Estimated by a model fitted to DFT

monoclinic V$_{2}$O$_{5}$(001) with a cubic LaPb$_{3}$(111) overlayer by ML-estimated r2SCAN+rVV10 (remark: this method failed a lab check: work of separation) -> interface separation energy 1.63 J/m²
P-6m2 MoP(0001) on Pm-3m FeNi3(111) by ML-estimated r2SCAN+rVV10 -> interface separation energy 4.86 J/m²
orthorhombic NiGe(001) with a hexagonal Re(10$\bar{1}$0) overlayer by ML-estimated r2SCAN+rVV10 -> interface separation energy 3.52 J/m²
B1 KF(100) with a hexagonal TaB$_{2}$(0001) overlayer by ML-estimated r2SCAN+rVV10 (remark: this method failed a lab check: work of separation) -> interface separation energy 0.38 J/m²
orthorhombic Na$_{2}$PtO$_{2}$(011) with a cubic MgPd(110) overlayer by ML-estimated r2SCAN+rVV10 (remark: this method failed a lab check: work of separation) -> interface separation energy 0.74 J/m²
Pm-3m NdZn(110) on P4/mmm NbIr(101) by ML-estimated r2SCAN+rVV10 -> interface separation energy 3.11 J/m²
tetragonal LaCuOSe(100) with a cubic TiRu(110) overlayer by ML-estimated r2SCAN+rVV10 (remark: this method failed a lab check: work of separation) -> interface separation energy 2.19 J/m²
film of Bi(0001) on CoSi(001) (FeSi type) by ML-estimated r2SCAN+rVV10 (remark: this method has passed no lab check, and failed one on pairs that react) -> work of interfacial separation per unit area 1.02 J/m²
face-centered cubic Pd(111) with an A15 W(110) overlayer by ML-estimated r2SCAN+rVV10 -> interface separation energy 5.29 J/m²
cubic SrTl(111) with a MgCu2-type YNi$_{2}$(110) overlayer by ML-estimated r2SCAN+rVV10 -> interface separation energy 2.09 J/m²
antifluorite K$_{2}$Te(110) with a hexagonal NbSi$_{2}$(10$\bar{1}$0) overlayer by ML-estimated r2SCAN+rVV10 (remark: this method failed a lab check: work of separation) -> interface separation energy 0.87 J/m²
R-3m SrSn2As2(0001) on Fd-3m LuIr2(100) by ML-estimated r2SCAN+rVV10 -> interface separation energy 1.98 J/m²
calcium ferrite-type SrIn$_{2}$O$_{4}$(001) with a hexagonal Nb$_{3}$S$_{4}$(10$\bar{1}$0) overlayer by ML-estimated r2SCAN+rVV10 (remark: this method failed a lab check: work of separation) -> interface separation energy 2.1 J/m²
monoclinic Zn$_{3}$Mo$_{2}$O$_{9}$(001) with an orthorhombic YF$_{3}$(101) overlayer by ML-estimated r2SCAN+rVV10 -> interface separation energy 0.85 J/m²
hexagonal Cd(0001) with a hexagonal AlB$_{2}$(0001) overlayer by ML-estimated r2SCAN+rVV10 -> interface separation energy 1.14 J/m²
Fm-3m LaBi(100) on Fm-3m NdTe(100) by ML-estimated r2SCAN+rVV10 -> interface separation energy 1.31 J/m²